ML-r²SCAN, quasi-harmonic to first order predicts that ErBO3 [No. 167] has an average linear CTE at 300 K (r2SCAN) of 2.7 10⁻⁶/K.
ML-r²SCAN+rVV10 gives HfMg9PtS7 [P1] a mean κ_lat at 300 K with no phonon–isotope scattering (r2SCAN phonon BTE) of 2.52 W m⁻¹ K⁻¹.
ML-r2SCAN predicts that Mg2ZnGa [No. 11] has an estimated band gap Eg of 0.00 eV.
ML-r2SCAN predicts that a film of Ba3Rh on zirconia (remark: a learned potential made the glass; this method failed a lab check) has an effective work function of the metal on the dielectric of 3.53 eV.
ML-r2SCAN gives Be2Zn4Fe3H18 [No. 8] an enthalpy of formation of -0.01 eV per atom.
ML-r2SCAN predicts that a MoNi4 contact on indium phosphide (001) has an interfacial energy σ of -0.01 J/m2.
ML-r2SCAN gives KTl2OF4 [No. 12] an electronic part of the relative permittivity (εel) of 3.16.
ML-HSE06+SOC gives MgS0.875Se0.125/Al0.75Ga0.25As0.6875Sb0.3125 on Ge(110) (remark: this method failed a lab check) a valence band lineup (MgS0.875Se0.125 measured from Al0.75Ga0.25As0.6875Sb0.3125) of -2.49 eV.
ML-PBEsol predicts that Y2Sc4SiS5 [No. 13] has a ρ(300 K) of 21.8 uOhm cm.
ML-r²SCAN+rVV10 with HSE06 band edges predicts that a Sb_Te center in GaTe [No. 194] (remark: further charges may be stable) has an acceptor ionization energy (0/-) of 0.01 eV.
ML-r²SCAN+rVV10 predicts that Si7H6AgAsO2 [No. 33] has an electron effective mass of 1.08 m_0.
ML-r2SCAN gives crystalline Hf3AlN4 on amorphous Al2O3 (remark: a learned potential made the glass; this method failed a lab check) an effective work function of the metal on the dielectric of 4.51 eV.
ML-r²SCAN and r²SCAN+rVV10 gives Sr3SnSeS3 [No. 47] a static dielectric constant κ of 42.8.
ML-DD-r²SCANH with spin-orbit coupling gives PbZr7O16 [No. 1] an estimated band gap Eg of 4.37 eV.
ML-r²SCAN+U and HSE06 gives MnAl2TeO8 [No. 65] a static dielectric constant κ of 12.6.
ML-r²SCAN+rVV10 predicts that RbGaS2 [No. 15] (remark: without LO-TO splitting) has a top zone-centre optical mode of 395 1/cm.
ML-HSE06+SOC gives the CdSeTe (Te fraction 0.8125)/cadmium selenide heterojunction grown on CdTe(001) (remark: this method failed a lab check) a conduction band lineup (CdSe measured from CdSe0.1875Te0.8125) of -0.45 eV.
ML-r2SCAN predicts that Y2Co3ReSiPt3 [P63/mmc] has an estimated band gap Eg of 0.00 eV.
ML-r²SCAN and r²SCAN+rVV10 predicts that C9H15N3O6S [P-1] has an electronic part of the relative permittivity (εel) of 2.78.
ML-r²SCAN+rVV10 predicts that the Mg8Zn4Ta3SbO20F4 (011) surface [No. 1] has a surface energy of 1.37 J/m2.
ML-r²SCAN+rVV10 predicts that the Pd3Te4 (10-1) surface [No. 12] has a work function of 4.93 eV.
an ML model of a dielectric-dependent hybrid+SOC predicts that KNbO3/CaZr0.25Sn0.75O3 on LaGa0.5Sc0.5O3(001) (remark: this method failed a lab check) has a conduction band lineup (CaZr0.25Sn0.75O3 measured from KNbO3) of 2.06 eV.
ML-r²SCAN+rVV10 with HSE06 band edges predicts that the strontium fluoride (111)/manganese selenide (100) interface has a valence band lineup (SrF2 measured from MnSe) of -5.87 eV.
ML-r²SCAN+rVV10 with HSE06 band edges predicts that P3221 SiO2(10-10) on R-3c Cr2O3(10-11) has a valence band lineup (SiO2 measured from Cr2O3) of -1.68 eV.